Crystal; Space group; Case; Functional; Remark; Result
ZnAlAsTe; R3m; arsenic on the tellurium site (As_{Te}); ML-r2SCAN with HSE06 band edges; further charges may be stable; ε(0/−1) − E_v 0.11 eV
Sc2UO6; Cm; (100) surface; ML-r2SCAN; -; ionization potential (IP) 7.16 eV
BaSi(PO4)2; C2/m; Bi on Si's site, in the growth that favours it most; ML-r2SCAN with HSE06 band edges; further charges may be stable; formation energy (E_F = E_g/2) 1.44 eV
MgMoO4·H2O; P-1; fluorine substituting for oxygen (F_{O}); ML-HSE06; further charges may be stable; ε(+1/0) − E_v 4.10 eV
non-crystalline 60.1GeO2-21Ta2O5-18.9Ga2O3 (mol%); -; -; ML-r2SCAN with HSE06's shift; "a learned potential made the glass; this method failed a lab check"; estimated optical band gap E_g from the Tauc plot 4.84 eV
amorphous SiO2/HfO2 stack with an oxide layer whose cations are 75% cesium and 25% scandium; -; -; ML-r2SCAN; "a learned potential made the glass; this method failed a lab check; the HfO2 is largely crystalline"; threshold voltage shift ΔV_th -1.746 V
Zr3Co8In; P-4m2; (112) surface; ML-r2SCAN; -; workfunction 4.09 eV
I4/mcm AgAuF4(100) on P63mc GaSb(11-20); -; -; ML-r2SCAN+rVV10; this method failed a lab check; separation work 1.55 J m⁻²
Cs2TeO3; P2_1/c; -; ML-r2SCAN+rVV10; -; average electron effective mass 1.79 m0
amorphous SiO2/HfO2 stack with an oxide layer whose cations are 50% tellurium and 50% holmium; -; -; ML-r2SCAN; "a learned potential made the glass; this method failed a lab check; the HfO2 is largely crystalline"; threshold voltage shift ΔV_th -0.487 V
Sr5O4; P4/nmm; -; ML-r2SCAN; -; E_form -2.60 eV atom⁻¹
ordered Ti0.5Hf0.5B2 (0001); P6/mmm; -; an ML model of the study of adsorption in HSE06+D4 (starting from r2SCAN's structures); -; ΔE_ads of H (HSE06-D4) -1.60 eV
Zr27C26; Fm-3m; (331) surface; ML-r2SCAN; -; E_ads(H) from r2SCAN -1.36 eV
Sr2CaTaCo2Cu3; Ima2; -; ML-r2SCAN; -; intrinsic resistivity at 300 K 47 micro-ohm cm
Mg4LuGaO7; P6_3/mmc; neutral magnesium-site vacancy (V_{Mg}), under magnesium-rich conditions; ML-r2SCAN; -; defect formation enthalpy ΔH_f 8.62 eV
GdPd2Ge2; I4/mmm; -; ML-PBEsol; -; intrinsic resistivity at 300 K 23.3 micro-ohm cm